| crystal | space group | theory | ΘD [K] |
|---|---|---|---|
| Au2 In12 La3 Pt1 Rh6 | P4/mmm, no. 123 | ML-r²SCAN | 230 |